Estimates, from a fitted model

Columns: ML-estimated band gap [eV]; ML-estimated characteristic Debye temperature [K]
Rb2Nb4S11 [Pnna]: 1.3 217
Ca2IN: 2.9 309
Mn1.14FeNi0.76O4: 1.5 505
Bi₃BSeO₉: 3.1 270
Te0.67Se0.33: 0.73 155
Fe₂ZrSe₅: 0.47 220
ZnCu₁.₉₅Ag₀.₀₅SnSe₄: 1.0 247
Na₆ZnGa₆Ge₃Se₁₉: 2.5 196
Hf₀.₉₇Te₀.₀₃O₂: 5.4 465
Sn₀.₅₇Al₀.₄₃O₂: 4.5 647
Ce₈P₂S₁₅: 2.2 283
Li₂S₀.₃Se₀.₇ [Fm3̄m]: 3.8 430
CoSbO₃: 2.4 438
CdRbSe₃Y: 2.5 184
CsV₂CuSe₄: 0.58 194
Co₂.₆₃Sc₀.₃₇BiO₆: 1.4 391
LiNbBi₂O₆: 3.0 318
Be₃V₈BiBO₂₆: 2.5 390
Cr₀.₁Ga₀.₉CuO₂: 2.7 458
Sr₀.₉₈Mg₀.₀₂Al₂O₄: 6.8 506
Sr₂DyIN₂: 2.3 265
Sm₂Ti₃Ag₂O₁₀: 3.0 432
Ba2Hf0.1Zr0.9O4: 4.5 402
Cs₂Sn₂.₄Ti₀.₆Sb₂S₁₀: 2.0 196